RbInO (No. 12)
functional: ML-r2SCAN+rVV10
hole mass: 0.94 m_e

CdMnAl4Se8 (P-4)
functional: ML-r2SCAN+rVV10
hole mass: 4.4 m_e

RbCuCl6 (No. 2)
functional: ML-r2SCAN
hole mass: 3.6 m_e

Cs2CuAcCl6 (Fm-3m)
functional: ML-r2SCAN+rVV10
hole mass: 3.3 m_e

Rb2PdO2 (No. 139)
functional: ML-r2SCAN
hole mass: 8.7 m_e

CaGeF6 (No. 12)
functional: ML-r2SCAN
hole mass: 8.2 m_e

KNa2YW2O16 (No. 148)
functional: ML-r2SCAN
hole mass: 15.4 m_e

Sr4SnSe2S3 (No. 44)
functional: ML-r2SCAN+rVV10
hole mass: 0.322 m_e

Li7Zr2O9 (Cm)
functional: ML-r2SCAN+rVV10
hole mass: 4.4 m_e

Ce2Hf2O5S2 (No. 139)
functional: ML-r2SCAN
hole mass: 6.5 m_e

Na2MgGe (P63/mmc)
functional: ML-r2SCAN
hole mass: 0.59 m_e

Ca3ZnGe2 (P21/c)
functional: ML-r2SCAN
hole mass: 0.85 m_e

Ta3Sb(PO4)6 (No. 4)
functional: ML-r2SCAN
hole mass: 12.7 m_e

NaCa6GdF16 (No. 187)
functional: ML-r2SCAN
hole mass: 9.2 m_e

Zr3Ni3As4 (No. 220)
functional: ML-r2SCAN
hole mass: 2.23 m_e

Li2ZnF4 (No. 55)
functional: ML-r2SCAN
hole mass: 4.1 m_e

NbAsS5 (C2)
functional: ML-r2SCAN+rVV10
hole mass: 1.67 m_e

NaSiSe2 (No. 12)
functional: ML-r2SCAN
hole mass: 1.13 m_e

Zn(BF4)2 (zinc tetrafluoroborate) (No. 15)
functional: ML-r2SCAN+rVV10
hole mass: 16.9 m_e

N12H10Ho2O16 (No. 2)
functional: ML-r2SCAN+rVV10
hole mass: 8.4 m_e

Na2Hf(NdO3)2 (No. 166)
functional: ML-r2SCAN
hole mass: 2.11 m_e

In2TeP4 (I4/m)
functional: ML-r2SCAN+rVV10
hole mass: 0.57 m_e

RaCa2(AsO4)2 (No. 148)
functional: ML-r2SCAN+U
hole mass: 6.4 m_e

AgCuO3 (No. 2)
functional: ML-r2SCAN+U
hole mass: 2.07 m_e